Machine-learning estimates, not calculations

formula & method & remark & work of separation [J/m²] \\
\hline
CoGe(001) covered by SrHg(100) & estimated r2SCAN+rVV10 & - & 2.28 \\
O-terminated PdCoO$_{2}$(0001) covered by CoAl(110) & estimated r2SCAN+rVV10 & this method has passed no lab check, and failed one on pairs that react & 3.84 \\
PdCu$_{3}$(100) covered by YZn(100) & estimated r2SCAN+rVV10 & - & 3.72 \\
TlI(001) covered by KNdTe$_{2}$(10-14) & estimated r2SCAN+rVV10 & - & 0.44 \\
BaZrO$_{3}$(100) covered by BaNb$_{4}$O$_{6}$(001) & estimated r2SCAN+rVV10 & this method failed a lab check: work of separation & 2.65 \\
NdMg$_{2}$(100) covered by TaMoN(001) & estimated r2SCAN+rVV10 & - & 1.88 \\
TiC(110) covered by Mg(0001) & estimated r2SCAN+rVV10 & this method has passed no lab check, and failed one on pairs that react & 2.9 \\
CaZnF$_{4}$(112) covered by RbI(110) & estimated r2SCAN+rVV10 & - & 0.4 \\
CoGe$_{2}$(110) covered by CrO$_{2}$(110) & estimated r2SCAN+rVV10 & - & 2.01 \\
BaSnO$_{3}$(100) covered by BaMoO$_{3}$(111) & estimated r2SCAN+rVV10 & this method failed a lab check: work of separation & 2.92 \\
cubic CuI(110) covered by MgSiAs$_{2}$(101) & estimated r2SCAN+rVV10 & - & 0.49 \\
ZnCN$_{2}$(100) covered by rhombohedral Ga$_{2}$O$_{3}$(10-11) & estimated r2SCAN+rVV10 & - & 0.99 \\
Sr$_{2}$SnS$_{4}$(010) covered by Ti$_{5}$Te$_{4}$(100) & estimated r2SCAN+rVV10 & this method failed a lab check: work of separation & 0.65 \\
CrB$_{4}$(101) covered by ZrRh$_{3}$(100) & estimated r2SCAN+rVV10 & - & 4.78 \\
CuCrO$_{2}$(1-102) covered by Nd$_{2}$O$_{2}$Te(103) & estimated r2SCAN+rVV10 & - & 1.08 \\
Fd-3m MgCu2(100) on Fd-3m LuRh2(100) & estimated r2SCAN+rVV10 & - & 3.33 \\
Fd-3m Lu2Ti2O7(100) on P4/mmm K2PtCl4(001) & estimated r2SCAN+rVV10 & - & 0.77 \\
SrPd$_{2}$(110) covered by Li(110) & estimated r2SCAN+rVV10 & - & 2.04 \\
YCuO$_{2}$(11-22) covered by PbS(100) & estimated r2SCAN+rVV10 & - & 0.84 \\
I4/mmm Ba2PbO4(110) on P-62m NaO(10-10) & estimated r2SCAN+rVV10 & - & 1.22 \\
ScTaO$_{4}$(010) covered by HoRh(110) & estimated r2SCAN+rVV10 & this method failed a lab check: work of separation & 1.66 \\
Cs$_{2}$P$_{3}$(001) covered by TiC(100) & estimated r2SCAN+rVV10 & this method failed a lab check: work of separation & 0.31 \\
Zr(10-11) covered by Hf$_{2}$S(0001) & estimated r2SCAN+rVV10 & - & 4.15 \\
LaVO$_{4}$(001) covered by Pr(0001) & estimated r2SCAN+rVV10 & this method failed a lab check: work of separation & 1.6 \\
Cu$_{2}$HgSiTe$_{4}$(110) covered by SrS$_{2}$(112) & estimated r2SCAN+rVV10 & - & 0.83 \\
IrO$_{2}$(101) covered by LuIr$_{2}$(111) & estimated r2SCAN+rVV10 & - & 4.63 \\
C2/c Cu6Sn5(001) on Im-3m W(110) & estimated r2SCAN+rVV10 & - & 3.44 \\
PrScO$_{3}$(100) covered by NdSF(001) & estimated r2SCAN+rVV10 & - & 1.03 \\
MgTiO$_{3}$(0001) covered by SrSb$_{2}$O$_{6}$(10-11) & estimated r2SCAN+rVV10 & - & 1 \\
ZnRh$_{2}$O$_{4}$(110) covered by cubic CdS(110) & estimated r2SCAN+rVV10 & - & 1.92 \\
TiSi-terminated Ti$_{5}$Si$_{3}$(0001) covered by CuPd(110) & estimated r2SCAN+rVV10 & this method has passed no lab check, and failed one on pairs that react & 3.79 \\
CaZnF$_{4}$(112) covered by TiRu(111) & estimated r2SCAN+rVV10 & this method failed a lab check: work of separation & 1.75 \\